Surrogate-model predictions

* β-Si3N4 in P63/m, B on Si's site next to interstitial vanadium (V, which isn't a vacancy): estimated HSE06 binding energy (B_{Si}¹⁻ + vanadium_{i}¹⁻ -> (B_{Si}-vanadium_{i})²⁻, positive if bound) -0.03 eV
* zinc-blende CdTe in F-43m, vacant Te site directly beside a single Sc atom replacing Cd: ML-predicted HSE06 binding energy for all-neutral constituents 0.19 eV